Provenance: each value below was estimated by a machine-learned model emulating the named method, and none was calculated or measured. Some random noise has been added.

Turning to the ZnSn3V complex in diamond cubic elemental silicon (remark: all defects neutral), the ML-HSE total vacancy-dopant binding energy amounts to about 4.4 eV.
Note on a barium–copper defect pair (Ba_Si–Cu_i) in diamond cubic silicon (Fd-3m): binding energy E_b (positive means attraction) for neutral pair from neutral constituents with ML-HSE is 2.0 eV.
If ML-HSE is used for one B atom in an interstitial position trapped by a vacant site bordered by four In in substitutional positions in Si-I (remark: all defects neutral), the resulting interstitial-to-cluster binding energy is about 1.32 eV.
In ML-HSE, the attachment energy (one extra neutral interstitial joining a neutral cluster, positive if bound) associated with interstitial Mn bound to a complex of one vacancy and four B on adjoining lattice sites in diamond cubic Si (Fd-3m) is about 2.4 eV.
This section concerns substitutional N next to substitutional Cr in diamond cubic silicon (Fd3̄m), whose pairing energy (neutral pair from neutral constituents, positive if bound) in ML-HSE is 2.30 eV.
Method: ML-HSE; property: stepwise interstitial binding energy; structure: Nb at an interstitial site added to a vacancy decorated with three C on adjacent substitutional sites in silicon-I (remark: all defects neutral); value: about 4.5 eV.
Applied to the Sc_i–Cr_Si center in diamond cubic Si, ML-HSE gives the binding energy of the complex for neutral pair from neutral constituents (energy cost of separating the pair) as 2.5 eV.
In ML-HSE, the binding energy (positive if they attract) (between neutral defects) associated with a substitutional Cr impurity neighboring a substitutional Mg impurity in Si is about 1.53 eV.
ML-HSE puts the binding energy of the complex for neutral pair from neutral constituents (> 0 is attractive) for the F$_{\mathrm{Si}}$–Sc$_{\mathrm{Si}}$ pair in silicon-I at about 3.89 eV.
According to ML-HSE, the E_bind (positive = bound) for neutral pair from neutral constituents for interstitial Ni adjacent to interstitial Al (Niᵢ–Alᵢ) in zinc blende SiGe (atomically ordered alloy) equals about 0.7 eV.
As for the Pt–Pd complex (Pt_Si–Pd_i) in zinc-blende SiGe (an ordered alloy), the binding energy (positive if they attract) (between neutral defects) with ML-HSE comes out at 1.8 eV.
For the Ba-Co pair (Ba<sub>Si</sub>–Co<sub>Si</sub>) in diamond cubic Si (#227), the binding energy E<sub>b</sub> for neutral defects (positive means attraction) expected from ML-HSE is 1.9 eV.
In the ML-HSE description of a dopant-vacancy complex of composition Ga3NV in α-germanium, the total binding energy (energy released on assembling the neutral cluster from isolated neutral defects) is 3.60 eV.
As for a vacancy whose nearest neighbours include three Al in diamond-cubic Ge (No. 227) with the F interstitial attached, the incremental binding energy (separate cluster and interstitial minus the combined complex, all neutral) with ML-HSE comes out at 3.5 eV.
The ML-HSE data give the E_b (neutral pair from neutral constituents, positive if bound) for a defect pair of Sb incorporated on the Ge sublattice and Ba incorporated on the Ge sublattice in zinc-blende Si0.5Ge0.5 (No. 216, chemically ordered alloy) as 1.31 eV.
